| Crystal | Symmetry | Theory | Predicted band gap [eV] |
|---|---|---|---|
| Ca7Hf(BO3)6 | R-3 | ML-HSE06 | 6.42 |
| CoMnS2 | Pmmm, orthorhombic | ML-HSE06 | 0.20 |
| GeHf | F-43m, cubic | ML-evGW0 | 1.09 |
| N5TaY2Zn2 | Cmm2, orthorhombic | ML-HSE06 | 2.34 |